Estimates for ideal, clean interfaces

compound & method & remark & work of separation per unit area [J/m²] \\
\hline
Sc$_5$Ge$_3$(0001)/TlInS$_2$(0001) stack & ML-r²SCAN+rVV10 & this method failed a lab check: work of separation & 1.53 \\
Ni$_3$P(110)/TlBiS$_2$(10$\bar{1}$4) stack & ML-r²SCAN+rVV10 & this method failed a lab check: work of separation & 1.35 \\